These calculated values have been blurred a little, so none is exact

Crystal  Symmetry  Case  Functional  Transition level ε(−2/−1) measured from the VBM [eV]
alpha-Al2O3  R-3c  N on O's site next to Zn on Al's site  approximate hybrid DFT (HSE06)  4.01